Estimates, from a fitted model

Columns: ML-estimated lattice constant a [ångströms]; ML-estimated volume per atom [Å^3]
Hf2InSb3 (P-4m2) = 4.00, 24
Al1.61Ga0.39O3 (R-3c) = 4.86, 8.7
Eu3Si2Ag2Se8 (I-43d) = 10.0, 26
RhZnBa3O6 (R-3c) = 9.8, 15.4
LiMgSiPd (F-43m) = 6.06, 14.3
NbMg2 (P-3m1) = 4.57, 20
FeErO4 (I41/amd) = 7.0, 11.9
Mn1.63Co1.37SeO6 (R-3) = 8.5, 12.2